# Predictions of a model fitted to DFT (not first-principles results)

Calculations on CsAg2Pb2Cl7 [I4/mmm] with ML-r²SCAN+SOC yield a r2SCAN gap with the coupling of 1.7 eV.
Calculations on Cs8K4H6S6O3 [P212121, orthorhombic] with ML-r²SCAN+rVV10 shifted to the HSE06 gap yield a refractive index at 589 nm of 1.8.
Calculations on Zr2AsS [R3m, rhombohedral] with ML-r2SCAN yield a wavelength (dip in reflectance) of 420 nm.
Calculations on MgAl2TiO6 [R3, rhombohedral] with ML-r²SCAN shifted to the HSE06 gap yield a refractive index at 589 nm (across c) of 2.0.
With ML-r2SCAN, we obtain for RbAuS5 [Ibam] a formation energy with spin-orbit coupling of -0.4 eV/atom.
Calculations on LaV(PS4)2 [C2, monoclinic] with ML-r²SCAN+U yield a vibrational free energy (298 K) of 4 meV/atom.
Calculations on Ba2MgPd4Ga3 [P-4m2, tetragonal] with ML-r2SCAN yield a sunlight absorbed by an opaque piece of 34 %.
Calculations on ZrGeSi [Cmcm, orthorhombic] with ML-r2SCAN yield an absorption of a small sphere in water (400 to 700 nm) of 10 μm²/μm³.